Machine-learning estimates, not calculations

[ML-estimated HSE06] monoclinic ZrO2, complex of Ni replacing Zr and Cl replacing O (remark: shallow levels aren't counted): trap level Et − Ev (+1/0) = 1.47 eV
[estimated HSE06] HfO2 in Pca21, Al on Hf's site next to interstitial Ni: Eb (Al_Hf (q = -1) + Ni_i (q = +1) → (Al_Hf-Ni_i) (q = 0), isolated defects minus complex) = 1.05 eV
[ML-predicted HSE06] 4H-SiC, diffusion of the Cr_Si-V_Si complex, +3 charge state: migration barrier = 5.35 eV